# Neural-network predictions

Calculations on monoclinic AgCaKBr4 [C2/m] with ML-HSE06 yield an estimated band-gap energy of 4.31 eV.
With ML-HSE06, we obtain for hexagonal Zr2As [P-62m] an estimated band-gap energy of 0.00 eV.